ML estimates for materials that may not exist (not calculations):

ML-r²SCAN run on NaScCr2O8·2H2O [P-1], (001) surface, from the bulk band edges finished: IP = 7.82 eV
ML-HSE run on Mg2Ga2Te5 [P-3m1], (01-14) surface, from the bulk band edges finished: IP = 5.22 eV
ML-r²SCAN run on Ba2OsN4 [P21/m], (100) surface, from the bulk band edges finished: IP = 3.74 eV
ML-HSE run on CsZr2Sb3O12 [R-3c, #167], (10-14) surface plane, from the bulk band edges finished: IP = 7.85 eV
ML-r²SCAN+rVV10 run on silver aluminum sulfide [I-42d, #122], (101) surface plane, from the bulk band edges finished: IP = 6.31 eV
ML-HSE run on Rb2Mn3S4 [Ibam, #72], (110) surface plane, from the bulk band edges finished: IP = 4.93 eV
ML-r²SCAN+rVV10 run on BaSr2Sb2 [P-3m1, #164], (0001) surface plane, from the bulk band edges finished: IP = 2.98 eV
ML-HSE run on Ca4Al2Sb2Se3 [C2/m, #12], (001) surface plane, from the bulk band edges finished: IP = 4.08 eV
ML-r²SCAN run on AgMgAlTe3 [C2221, #20], (010) surface plane, from the bulk band edges finished: IP = 5.57 eV
ML-r²SCAN+rVV10 run on thallium antimony telluride [R-3m, #166], (10-11) surface plane, from the bulk band edges finished: IP = 4.33 eV
ML-HSE run on H12C15BrN3Cl2O6 [P21/c, #14], (10-2) surface plane, from the bulk band edges finished: IP = 6.35 eV
ML-r²SCAN run on Ag2RhAlO4 [P-3m1, #164], (11-20) surface plane, from the bulk band edges finished: IP = 5.07 eV
ML-HSE run on In2SnSe4 [Cccm, #66], (011) surface plane, from the bulk band edges finished: IP = 5.94 eV
ML-HSE run on Sr3La2O6 [I4/mmm, #139], (103) surface plane, from the bulk band edges finished: IP = 3.82 eV
ML-r²SCAN+rVV10 run on La4Si2Te9 [Immm], (010) surface, from the bulk band edges finished: IP = 5.16 eV
ML-HSE run on Sr6Zr3CrF27 [P-3, #147], (0001) surface plane, from the bulk band edges finished: IP = 8.71 eV
ML-HSE run on Li4NiSeO6 [C2, #5], (11-1) surface plane, from the bulk band edges finished: IP = 6.40 eV
ML-r²SCAN run on KRhSeS [R3m, #160], (10-11) surface plane, from the bulk band edges finished: IP = 3.91 eV
ML-r²SCAN+rVV10 run on Sb4Te2SeS3 [Pmc21], (100) surface, from the bulk band edges finished: IP = 5.24 eV
ML-r²SCAN+U run on Fe3Mo2O9 [P21, #4], (100) surface plane, from the bulk band edges finished: IP = 5.91 eV
ML-HSE run on CuNiO2 [Pmna, #53], (011) surface plane, from the bulk band edges finished: IP = 5.77 eV
ML-HSE run on Sc2AlN3 [Cmc21], (131) surface, from the bulk band edges finished: IP = 4.60 eV
ML-r²SCAN run on In2MoO6 [P42/mnm, #136], (101) surface plane, from the bulk band edges finished: IP = 7.31 eV
ML-HSE run on CdZnTe2 [I-42d, #122], (110) surface plane, from the bulk band edges finished: IP = 5.68 eV
ML-HSE run on YBi3Mo2O12 [C2/c], (001) surface, from the bulk band edges finished: IP = 7.65 eV
ML-HSE run on YLuO3 [P63/mmc, #194], (10-11) surface plane, from the bulk band edges finished: IP = 5.28 eV
ML-r²SCAN run on CdTi(AsO4)2 [I-4], (112) surface, from the bulk band edges finished: IP = 8.34 eV
ML-r²SCAN run on Ca3SiTe [Pm-3m, #221], (100) surface plane, from the bulk band edges finished: IP = 2.56 eV
ML-HSE run on YBiCo2Se5 [Cm, #8], (010) surface plane, from the bulk band edges finished: IP = 5.78 eV
ML-HSE run on SrY2PdO6 [P21/c, #14], (001) surface plane, from the bulk band edges finished: IP = 4.53 eV
ML-r²SCAN+rVV10 run on BiAsS3 [P21/c], (001) surface, from the bulk band edges finished: IP = 5.78 eV
ML-HSE run on Sn10H12Br10S8 [P-1, #2], (001) surface plane, from the bulk band edges finished: IP = 6.00 eV